Surrogate-model predictions

Q: What does ML-r2SCAN+rVV10 give for Ama2 Sr2SnS4(100) on F-43m AlSb(110)?
A: The work of separation is 0.89 J/m^2.

Task: estimate the ML-r2SCAN+rVV10 result for a film of P4/nmm Bi2OS2(001) on P-3m1 MgAl2C2(0001).
Answer: work of separation 0.75 J/m^2

Q: What does ML-r2SCAN+rVV10 give for Fm-3m LaH2(111) on Pm-3n Mo3Ge(111)?
A: The work of separation is 2.74 J/m^2.

Q: What does ML-r2SCAN+rVV10 give for a film of P6_3/mmc Pt2B(10-10) on P6_3/mmc nickel antimonide (0001)?
A: The work of separation is 3.45 J/m^2.

Task: estimate the ML-r2SCAN+rVV10 result for a film of P6/mmm aluminum diboride (10-11) on P6/mmm NdGa2(10-11).
Answer: work of separation 2.41 J/m^2

Q: What does ML-r2SCAN+rVV10 give for a film of Pm-3m scandium trialuminide (110) on P-43m copper tantalum telluride (100) (remark: this method failed a lab check: work of separation)?
A: The work of separation is 1.21 J/m^2.

Q: What does ML-r2SCAN+rVV10 give for a film of Fm-3m gold(100) on Pm-3m scandium trialuminide (111)?
A: The work of separation is 3.12 J/m^2.

Q: What does ML-r2SCAN+rVV10 give for a film of P4_132 Ta3Al2C(110) on Pm-3m trinickel silicide (100)?
A: The work of separation is 4.98 J/m^2.

Q: What does ML-r2SCAN+rVV10 give for the iron(110)–V-terminated vanadium diboride (0001) interface (remark: this method has passed no lab check, and failed one on pairs that react)?
A: The work of separation is 5.61 J/m^2.

Q: What does ML-r2SCAN+rVV10 give for a film of Fd-3m LuRh2(111) on P-3m1 MgBe2N2(0001) (remark: this method failed a lab check: work of separation)?
A: The work of separation is 1.93 J/m^2.

Q: What does ML-r2SCAN+rVV10 give for Cd(0001) on CeO2(110) (fluorite structure) (remark: this method failed a lab check: a work of adhesion's change between two substrates)?
A: The work of separation is 0.91 J/m^2.

Task: estimate the ML-r2SCAN+rVV10 result for a film of P2_13 PdGa(110) on Fd-3m LaRh2(111).
Answer: work of separation 3.06 J/m^2

Q: What does ML-r2SCAN+rVV10 give for a film of P6_3/mmc titanium(10-10) on Fd-3m germanium(110) (remark: this method failed a lab check: work of separation)?
A: The work of separation is 3.54 J/m^2.

Q: What does ML-r2SCAN+rVV10 give for I4/mmm VNi3(101) on Pbam PbZrO3(001) (remark: this method failed a lab check: work of separation)?
A: The work of separation is 2.27 J/m^2.

Q: What does ML-r2SCAN+rVV10 give for a film of P4/mmm iron platinum (001) on P6_3/mmc tungsten disulfide (0001) (remark: this method failed a lab check: work of separation)?
A: The work of separation is 1.61 J/m^2.

Q: What does ML-r2SCAN+rVV10 give for a film of P-42_1m AgYTe2(100) on P2/c scandium tantalate (010)?
A: The work of separation is 0.25 J/m^2.

Q: What does ML-r2SCAN+rVV10 give for Cmcm ScGe(010) on Pna21 CdP2(010) (remark: this method failed a lab check: work of separation)?
A: The work of separation is 1.12 J/m^2.

Q: What does ML-r2SCAN+rVV10 give for the nickel(111)–molybdenum dioxide (−101) interface (remark: this method has passed no lab check, and failed one on pairs that react)?
A: The work of separation is 1.81 J/m^2.

Task: estimate the ML-r2SCAN+rVV10 result for a film of F-43m gallium nitride (111)A on P-3m1 thulium oxysulfide (0001).
Answer: work of separation 2.39 J/m^2

Task: estimate the ML-r2SCAN+rVV10 result for Pmc21 ScAlN2(010) [wurtzite (10-10)] on Pca21 ZrO2(100).
Answer: work of separation 2.05 J/m^2

Task: estimate the ML-r2SCAN+rVV10 result for a film of Fm-3m neodymium monoselenide (100) on P4_2/mnm germanium dioxide (100) (remark: this method failed a lab check: work of separation).
Answer: work of separation 1.67 J/m^2

Task: estimate the ML-r2SCAN+rVV10 result for a film of Pm-3m NdCd(110) on R-3c tellurium trioxide (01-12) (remark: this method failed a lab check: work of separation).
Answer: work of separation 4.89 J/m^2

Task: estimate the ML-r2SCAN+rVV10 result for P63/mmc Ti3SiC2(0001) on Pnma ZrGe(001).
Answer: work of separation 3.51 J/m^2

Q: What does ML-r2SCAN+rVV10 give for a film of P6_3/mmc AuSn(10-11) on Pnma SrCaSi(001) (remark: this method failed a lab check: work of separation)?
A: The work of separation is 1.8 J/m^2.

Task: estimate the ML-r2SCAN+rVV10 result for Pm-3m ZrRh3(110) on P-4m2 Si3Ge(110) [diamond structure (100)] (remark: this method failed a lab check: work of separation).
Answer: work of separation 4.36 J/m^2

Q: What does ML-r2SCAN+rVV10 give for a film of Pm-3m ScRh3(100) on Pmmn Cu3Sn(001)?
A: The work of separation is 3.65 J/m^2.

Q: What does ML-r2SCAN+rVV10 give for a film of Cmcm hafnium pentatelluride (010) on P6_3mc cadmium sulfide (0001)B (remark: this method failed a lab check: work of separation)?
A: The work of separation is 0.32 J/m^2.

Task: estimate the ML-r2SCAN+rVV10 result for P-6m2 WC(10-10) on P63/mmc Na3P(10-10) (remark: this method failed a lab check: work of separation).
Answer: work of separation 0.94 J/m^2

Task: estimate the ML-r2SCAN+rVV10 result for a film of P4_2/mnm molybdenum dioxide (100) on P6_3/mmc Pt2Si3(0001).
Answer: work of separation 1.59 J/m^2

Task: estimate the ML-r2SCAN+rVV10 result for a film of Im-3m iron(100) on F-43m yttrium platinum antimonide (100) (remark: this method failed a lab check: work of separation).
Answer: work of separation 2.13 J/m^2

Task: estimate the ML-r2SCAN+rVV10 result for Pbcn W2C(010) on Pnma PbBr2(001) (remark: this method failed a lab check: work of separation).
Answer: work of separation 1.39 J/m^2

Q: What does ML-r2SCAN+rVV10 give for a film of Fm-3m copper(111) on F-43m aluminum antimonide (111)B (remark: this method failed a lab check: work of separation)?
A: The work of separation is 1.73 J/m^2.